NaPdSn (Pnma, orthorhombic); ML-r²SCAN; shear modulus 20 GPa
CaLaPo4Y (Cm, monoclinic); ML-r2SCAN+rVV10; electron effective mass m* 0.5 mₑ
Ba4PtTi2O10 (Cmce), Zn on Ba's site; ML-r2SCAN with HSE06 band edges (remark: further charges may be stable); charge-state transition level (0/-1) referenced to the VBM 3.0 eV
interface of HgxMg1−xSe (x = 0.375) with In0.0625Al0.9375As0.875Sb0.125 (substrate: InP(001)); ML-HSE06+SOC (remark: this method failed a lab check); conduction band offset (In0.0625Al0.9375As0.875Sb0.125 relative to Hg0.375Mg0.625Se) 0.7 eV
CHf3Si3 (Fd-3m, cubic), (111) slab; an ML model of the study of adsorption in HSE06+D4 (starting from r2SCAN's structures); HSE06-D4 E_ad of O -2.3 eV
Ag8Al7AsO16 (Cm, monoclinic); ML-r2SCANh (remark: without LO-TO splitting); highest phonon wavenumber at q = 0 (without LO–TO splitting) 858 cm⁻¹
CdSe8W6 (R-3, rhombohedral); ML-r²SCAN; enthalpy of formation -0.4 eV per atom
Cl3NSc2 (Ibam, orthorhombic), (011) slab, from the bulk band edges; ML-HSE06; ionisation energy 7.8 eV
CdInSbTe (P-1, triclinic); ML-HSE06; predicted electronic band gap 0.8 eV
Au2Cs4Lu2Nb2S11 (Fddd, orthorhombic); ML-r2SCAN+rVV10; enthalpy of formation -1.5 eV per atom
As2Mg2Pb (Pnma, orthorhombic); ML-r2SCAN+rVV10; shear modulus 17 GPa
Al2BiCa8 (Immm, orthorhombic); ML-r²SCAN; plasma energy ħω_p 2.0 eV
Bi in Ag at 700 K; ML-r²SCAN; grain boundary segregation free energy -0.3 eV
a-Co21H29O13Zr37 (2.362 g/cc); ML-r2SCAN+rVV10 (remark: a learned potential made the glass); energy of formation from the elements -0.8 eV per atom
Rb2NbBr2Cl4 (P212121); ML-r2SCAN+rVV10; predicted electronic band gap 0.4 eV
Ni3Ta2Y (P2/m, monoclinic), (001) slab; ML-BEEF-vdW, on RPBE's structures; E_ads(O) from BEEF-vdW -2.4 eV
a-Sr0.51Si0.4Al0.09O1.445; ML-r²SCAN (remark: a learned potential made the glass); form. energy -3.2 eV per atom
BBiS4Sn (P21, monoclinic), (100) slab, from the bulk band edges; ML-HSE06; ionisation energy 5.8 eV
BaGaSi (P63/mmc, hexagonal); ML-r²SCAN; compression modulus 53 GPa
a-Hf0.82Te0.18O2; ML-r2SCAN+rVV10 (remark: a learned potential made the glass); gravimetric density 8.5 g/cm³
CaCoIn (Pnma, orthorhombic); ML-r²SCAN; electron-phonon resistivity at 300 K 52 μΩ-cm
O7S3Si2Sm4 (I41/amd, tetragonal); ML-r2SCANh (remark: without LO-TO splitting); highest phonon wavenumber at q = 0 (without LO–TO splitting) 1032 cm⁻¹
GeS18Sb6Si2 (Cmc21, orthorhombic); ML-r²SCAN; enthalpy of formation -0.4 eV per atom
Ba3Ca2Pr5Ge10 (Cmcm); ML-PBEsol+SOC; electron-phonon resistivity at 300 K 158 μΩ-cm